GdLaS$_{3}$ (I4/mmm, tetragonal) by ML-DFT (r2SCAN) → hole mass 0.70 m_e
GeK$_{6}$Mn$_{3}$Pb$_{2}$Se$_{12}$ (P6$_{3}$/mmc, hexagonal) by ML-r2SCAN+rVV10 → hole mass 2.70 m_e
CrLi$_{4}$Mo$_{2}$NbO$_{12}$ (P1, triclinic) by ML-DFT (r2SCAN) → hole mass 5.5 m_e
I$_{6}$Tl$_{2}$U (Fm-3m, cubic) by ML-r2SCAN+U → hole mass 4.1 m_e
AgInSe$_{4}$Sn (Imma, orthorhombic) by ML-r2SCAN+rVV10 → hole mass 0.73 m_e
Rb2Na2PaTaF16 (Pc) by ML-DFT (r2SCAN) → hole mass 30.4 m_e
InKO$_{4}$S (P2$_{1}$/m, monoclinic) by ML-DFT (r2SCAN) → hole mass 2.21 m_e
magnesium gallium oxide (Cmce, orthorhombic) by ML-HSE06 with spin-orbit coupling where it matters, averaged at 300 K, over all directions → mean hole mass in HSE06 2.37 mₑ